# Estimates from a network trained on simulations (not calculations)

Calculations on LiSrCl3 (Cmcm) with ML-DD-r2SCANH with spin-orbit coupling yield a predicted band gap of 8.59 eV.